Machine-learned estimates follow: all values approximate what the named method would give, and none is a calculation or measurement. Some random noise has been added.

In this work, the segregation energy per atom (most stable interface position minus a position inside the semiconductor) for a single In atom replacing Si at the Si (111) face beneath a layer of Os (remark: an idealized interface) at the ML-predicted r2SCAN meta-GGA level is -1.11 eV.
Using ML-predicted r2SCAN meta-GGA, we find that the best-site segregation energy (interface minus semiconductor interior) for C substituting for Si at the plane of contact between YZn and Si (100) (remark: an idealized interface) is -1.0 eV.
Applied to the (Pt_i–Ta_Sr) defect complex in antiferrodistortive TiSrO3, ML-predicted HSE06 hybrid DFT gives the binding energy (positive if they attract) (between neutral defects) as about 2.3 eV.
For the Ir (001)/Pd2Si (0001) stack with an amount of C equivalent to 0.60 ML between the layers (remark: not checked against measurements), the relaxed separation work (lower of the values for leaving the impurity on the film or on the substrate) expected from ML-predicted r2SCAN meta-GGA is 1.7 J/m².
In the case of sulfur-site tellurium complexed with molybdenum-site beryllium in 2H-molybdenum disulphide (P63/mmc, no. 194), the binding energy (positive if they attract) (between neutral defects) from ML-predicted HSE06 hybrid DFT is 0.4 eV.
The entry for P substituting for Si placed at the Cu-on-Si (110) interface (remark: an idealized interface) records the ML-predicted r2SCAN meta-GGA segregation energy (best interface site versus semiconductor bulk, negative values favour pile-up) as -0.97 eV.
We consider the S_i defect at the junction of Cr3Si (A15) and SiGe (100) (remark: an idealized interface), for which the ML-predicted r2SCAN meta-GGA segregation energy (energy change on moving the dopant from inside the semiconductor to its most stable interface site) is -2.1 eV.
The table lists the ML-predicted HSE06 hybrid DFT total binding energy (neutral cluster relative to all its separate neutral parts, positive if bound) for the vacancy-centred SeC3V cluster in α-germanium as about 3.09 eV.
Turning to a sulfur interstitial defect paired with a sulfur interstitial defect in fluorite CaF2, the ML-predicted HSE06 hybrid DFT binding energy (positive if they attract) (between neutral defects) amounts to 3.4 eV.
According to ML-predicted HSE06 hybrid DFT, the binding energy Eb (energy cost of separating the pair) for neutral pair from neutral constituents for the P-Se pair (PGe–SeSi) in zinc-blende SiGe (F-43m, No. 216, ordered alloy) equals 1.1 eV.
The segregation energy (dopant energy at the best interface site minus that inside the semiconductor) for Te substituting for Si in the interfacial region of CuSe2/Si (100) (remark: an idealized interface), according to ML-predicted r2SCAN meta-GGA, is -1.1 eV.
The value we adopt for the ML-predicted r2SCAN meta-GGA relaxed work of separation (impurity left on the energetically preferred surface) of Au (111) deposited over S impurities at 5.5e14 cm⁻² on Mo-ended MoB2 (0001) (remark: not checked against measurements) is 0.3 J/m².
Applied to Os (0001) on rutile-type TiO2 (100) with 13.3 atoms/nm² of C where the two meet (remark: not checked against measurements), ML-predicted r2SCAN meta-GGA gives the film-substrate work of separation (including relaxation, with the impurity remaining on the surface where it is more stable) as about 0.6 J/m².
The ML-predicted r2SCAN meta-GGA prediction for the relaxed adhesion energy (work per area to split the interface, minimized over which surface keeps the impurity) of the interface between Al3Sc (111) and MgF2 (110) containing a sheet density of 2.5e14 F atoms per cm² (remark: not checked against measurements) is about 0.3 J/m².
Within the ML-predicted HSE06 hybrid DFT approximation, the interstitial trapping energy for the Ag interstitial attached to a vacant site bordered by four Bi in substitutional positions in diamond-cubic Ge (Fd-3m) (remark: all defects neutral) takes the value 0.65 eV.
Evaluating the interstitial binding energy (relative to the existing neutral cluster and a distant neutral interstitial, positive if bound) for the complex formed when the Cr_i defect joins a complex of one vacancy and one In on adjoining lattice sites in diamond cubic Si with ML-predicted HSE06 hybrid DFT gives 1.74 eV.
Based on ML-predicted r2SCAN meta-GGA, the film-substrate work of separation (including relaxation, with the impurity remaining on the surface where it is more stable) for the Bi (0001)/TiSi (210) junction incorporating 4.8e14 O atoms per square centimetre (remark: not checked against measurements) is estimated at about 0.3 J/m².
Entry for the Pd_i–Pd_i center in 2H-WSe2: ML-predicted HSE06 hybrid DFT binding energy of the complex (neutral defects, positive if bound) = 0.88 eV.
